crystal  theory  remark  formation energy [eV/atom]
melt-quenched amorphous As$_{0.13}$Se$_{0.87}$  ML-r²SCAN+D3  a learned potential made the glass  0.06
amorphous Ge41Sb10Se34Te15  ML-r²SCAN+D3  a learned potential made the glass  -0.05